Estimates, from a fitted model

Columns: ML-estimated lattice constant a [nm]; ML-estimated room-temperature thermal conductivity [W/(cm K)]; ML-estimated volume per atom [Å³]
Sc6NbO12 [R-3] = 0.86, 0.034, 11.41
tetragonal Cu2.05Mn0.98Sn0.8217Si0.1683Se4 [I-42m, No. 121] = 0.572, 0.019, 23.4
hexagonal Tb3Ag0.7614Cu0.0486SnS7 [P63, No. 173] = 0.99, 0.009, 21.6
tetragonal NdFeAs2O8 [I41/amd, No. 141] = 0.76, 0.035, 13.06
rhombohedral BaAg4As2 [R-3m, No. 166] = 0.457, 0.055, 21.9
tetragonal Y2Sr2SiO7 [P-421m, No. 113] = 0.83, 0.022, 13.87
tetragonal SmCu6.95Al5.05 [I4/mmm, No. 139] = 0.69, 0.44, 14.70
cubic Sc0.49Lu0.51AuSn [F-43m, No. 216] = 0.65, 0.041, 22.9